Values estimated by a neural network:

ML-r²SCAN run on a-Al0.5Si0.29La0.15Ti0.06O1.675 (remark: a learned potential made the glass) finished: formation energy = -3.18 eV/atom
ML-r²SCAN and HSE06 run on FrNaCu2F6 (Cmc21, No. 36) finished: electronic permittivity = 2.39
ML-r²SCAN run on La2Cu8Si3 (Fm-3m, No. 225) finished: bulk modulus = 111 GPa
ML-r²SCAN run on CuNbO3 (C2/m) finished: mean lattice thermal conductivity with one isotope of each element at 300 K by the Boltzmann equation in r2SCAN = 2.23 W/(m K)
ML-r²SCAN+rVV10 run on Al3Sc(111) coating on IrSi(010) (remark: this method failed a lab check) finished: work of separation = 3.35 J/m²
ML-r²SCAN run on La12RhIr6 (R-3, No. 148) finished: plasma frequency = 1.97 eV
ML-HSE06 + SOC run on InGaAs (In content 93.75%)/Al0.5Ga0.5As0.625Sb0.375 interface grown on In0.25Ga0.75As(001) (remark: this method failed a lab check) finished: electron barrier from the first layer into the second = 1.10 eV
ML-r²SCAN run on Ir3Y/amorphous SiO2 (remark: a learned potential made the glass; this method failed a lab check) finished: effective work function = 3.79 eV
ML-r²SCAN+U run on Mn2(PO4)F (C2/c) (remark: without LO-TO splitting) finished: top optical phonon = 1079 cm⁻¹
ML-r²SCAN run on ZrTiTc2O8 (Pbcm, No. 57) finished: hole mass = 3.21 m_e
ML-r²SCAN run on (10-10)-oriented TbCd2 surface (P6/mmm, No. 191) finished: surface energy = 1.22 J/m²
ML-r²SCAN run on Cu3MnNi2Rh3 (P-62m, No. 189) finished: estimated band gap = 0.00 eV
ML-HSE06 + SOC run on In0.25Ga0.75As/GaAs0.875P0.125 on InP(110) (remark: this method failed a lab check) finished: hole barrier from the first layer into the second = -0.03 eV
ML-r²SCAN+rVV10 run on a-SiAlBaOxNy (Si:Al:Ba = 68:21:11, O:N = 78:22) (remark: a learned potential made the glass) finished: Young's modulus = 94 GPa
ML-HSE06 + SOC run on InAsP (P content 81.25%)/AlAsSb (Sb content 87.5%) interface grown on InP(001) (remark: this method failed a lab check) finished: hole barrier from the first layer into the second = -0.70 eV
ML-r²SCAN+rVV10 with HSE06 band edges run on KErS2(0001)/Xe(111) junction (remark: 4f levels left out) finished: valence offset (film less substrate) = 5.32 eV